None of the values below was calculated or measured; each is a machine-learned estimate of what the named method would yield. Some random noise has been added.

Next is a monovacancy with two N and one Ga substituted in its first shell in diamond-cubic germanium, where ML-predicted DFT-HSE06 puts the total binding energy (neutral cluster relative to all its separate neutral parts, positive if bound) at 4.10 eV.
Turning to a zinc–fluorine defect pair (Znᵢ–F_Si) in zinc blende GeSi (compositionally ordered alloy), the ML-predicted DFT-HSE06 binding energy (positive if they attract) (between neutral defects) amounts to 3.4 eV.
[ML-predicted DFT-HSE06] The pairing energy for neutral defects (isolated defects minus complex) for substitutional fluorine adjacent to hafnium at an interstitial site (F_Ge–Hf_i) in α-Ge is 2.25 eV.
For a defect pair of gallium at a substitutional site and scandium at a substitutional site in silicon-I, the binding energy (positive if they attract) (between neutral defects) expected from ML-predicted DFT-HSE06 is about 0.5 eV.
Our ML-predicted DFT-HSE06 estimate of the complex binding energy for neutral pair from neutral constituents (isolated defects minus complex) for the Y_{Si}–Au_{Si} complex in silicon is 2.17 eV.
For the sequential binding energy (energy with which the preformed neutral cluster holds one further neutral interstitial) for the nitrogen interstitial added to a cluster of three In substituted next to a vacancy in diamond-cubic Ge (Fd-3m), the ML-predicted DFT-HSE06 value is about 4.0 eV.
The ML-predicted DFT-HSE06 functional places the E_b (neutral defects, positive = bound) for a defect pair of a Cu-on-Si substitution and interstitial Hf in zinc-blende SiGe (F-43m, chemically ordered alloy) at 2.5 eV.
For a complex of scandium replacing germanium and an interstitial oxygen atom (Sc(Ge)–O(i)) in zinc-blende Si0.5Ge0.5 (ordered arrangement of the alloy atoms), we find the ML-predicted DFT-HSE06 association energy (neutral defects, isolated defects minus complex) to be 1.47 eV.
Checked the ML-predicted DFT-HSE06 pairing energy for neutral pair from neutral constituents (positive if bound) for Se_Ge-Al_Ge in Ge and got about 1.8 eV.
For the vacancy-centred C2V cluster in silicon-I, the ML-predicted DFT-HSE06 vacancy-dopant cluster binding energy (amount by which the neutral cluster lies below all its isolated neutral parts) is 1.1 eV.
ML-predicted DFT-HSE06 binding energy (positive if they attract) (between neutral defects) for a Fe–Y defect pair (Fe_Ge–Y_Si) in zinc-blende Si0.5Ge0.5 (modeled as an ordered alloy): about 1.7 eV.
